* ScAu on Ge(110): ML-r2SCAN with HSE06 band edges (remark: this method failed a lab check) electron barrier 0.4 eV
* amorphous Hf62Zn38 oxide: ML-r2SCAN+rVV10 (remark: a learned potential made the glass) density 8.4 g/cm³
* NaCa2Y2AsS4 in C2/m, (20-1) surface, from the bulk band edges: ML-r²SCAN ionization potential 3.9 eV
* Ir18ZnGa11Al6 in P-62m: ML-r²SCAN bulk modulus 229 GPa
* crystalline Ni3Tc electrode on a-ZrO2: ML-r²SCAN (remark: a learned potential made the glass) unrelaxed work of separation 1.9 J/m²
* As2PdRh5(110) surface in Ama2: ML-RPBE adsorption energy of Cl by RPBE -0.8 eV
* Fm-3m MgSe(100) on R-3 CaMgC2O6(10-14): ML-r2SCAN+rVV10 with HSE06 band edges valence offset (film less substrate) 3.1 eV
* MgIr5P in P4/mmm, Mg–Ir antisite pair, charge: 0: ML-r²SCAN energy to exchange two nearby atoms 1.4 eV